{"compound": "Au10Ni3In4Sr2", "space_group": "No. 221", "method": "ML-DFT (r2SCAN)", "shear modulus [GPa]": 23.6}
{"compound": "Sr3InB3O9", "space_group": "No. 148", "method": "ML-DFT (r2SCAN)", "shear modulus [GPa]": 44.6}
{"compound": "Ni2TaTe2", "space_group": "No. 62", "method": "ML-r2SCAN+rVV10", "shear modulus [GPa]": 26.1}
{"compound": "Ti3Mg2Li7SbSe10", "space_group": "No. 1", "method": "ML-r2SCAN+rVV10", "shear modulus [GPa]": 24.2}
{"compound": "Sc5Co3Si3Pd2C3", "space_group": "P-62m", "method": "ML-DFT (r2SCAN)", "shear modulus [GPa]": 87}
{"compound": "Al4Y5Ca", "space_group": "No. 123", "method": "ML-DFT (r2SCAN)", "shear modulus [GPa]": 31.7}
{"compound": "BaSnBr4", "space_group": "P2/m", "method": "ML-DFT (r2SCAN)", "shear modulus [GPa]": 5.2}
{"compound": "PbSr31Zn8O40", "space_group": "I4/m", "method": "ML-DFT (r2SCAN)", "shear modulus [GPa]": 53}